## Ni(111) on top of CoSi(110)
ML-r2SCAN+rVV10 results
remark: this method failed a lab check
separation work: 3.91 J/m2

## Ir(001) on top of CoSi(001)
ML-r2SCAN+rVV10 results
remark: this method failed a lab check
separation work: 4.88 J/m2

## Sb(0001) on top of BaO-ended BaZrO3(001)
ML-r2SCAN+rVV10 results
remark: this method failed a lab check
separation work: 0.31 J/m2

## Ni(001) on top of Ta2O5(100)
ML-r2SCAN+rVV10 results
remark: this method failed a lab check
separation work: 1.51 J/m2